{"formula": "LaRh2 on ZnS(001)", "xc": "ML-r²SCAN", "interface energy per unit area [J/m²]": -0.74}
{"formula": "Pt2Si/3C-SiC (110) Schottky junction", "xc": "ML-r²SCAN", "interface energy per unit area [J/m²]": 1.66}
{"formula": "Rh2P/diamond (100) Schottky junction", "xc": "ML-r²SCAN", "interface energy per unit area [J/m²]": 4.36}
{"formula": "TaSi2 on GaN(10-10)", "xc": "ML-r²SCAN", "interface energy per unit area [J/m²]": 1.91}
{"formula": "YS/In2AsP (110) Schottky junction", "xc": "ML-r²SCAN", "interface energy per unit area [J/m²]": 0.21}
{"formula": "TaIr/Cd2SeTe (110) Schottky junction", "xc": "ML-r²SCAN", "interface energy per unit area [J/m²]": 1.25}
{"formula": "Y3Ge5/Ga2AsSb (001) Schottky junction", "xc": "ML-r²SCAN", "interface energy per unit area [J/m²]": -0.05}
{"formula": "LaRu2 on AlGaAs2(110)", "xc": "ML-r²SCAN", "interface energy per unit area [J/m²]": -1.17}
{"formula": "Ta2Co/InP (110) Schottky junction", "xc": "ML-r²SCAN", "interface energy per unit area [J/m²]": 0.43}
{"formula": "Tm/GaN (0001) Schottky junction", "xc": "ML-r²SCAN", "interface energy per unit area [J/m²]": -3.87}
{"formula": "ZrNi3/Ga2AsP (001) Schottky junction", "xc": "ML-r²SCAN", "interface energy per unit area [J/m²]": 0.65}
{"formula": "AuGa2/CdZnTe2 (001) Schottky junction", "xc": "ML-r²SCAN", "interface energy per unit area [J/m²]": 0.53}
{"formula": "Hf5Si3/Si (111) Schottky junction, with As segregation", "xc": "ML-r²SCAN", "interface energy per unit area [J/m²]": 0.81}
{"formula": "W5Si3 on Si(001), with segregated Bi", "xc": "ML-r²SCAN", "interface energy per unit area [J/m²]": 1.62}
{"formula": "Au3Cu/SiGe (100) Schottky junction", "xc": "ML-r²SCAN", "interface energy per unit area [J/m²]": 0.47}
{"formula": "Nb3Pb on CdSe(0001)", "xc": "ML-r²SCAN", "interface energy per unit area [J/m²]": 0.18}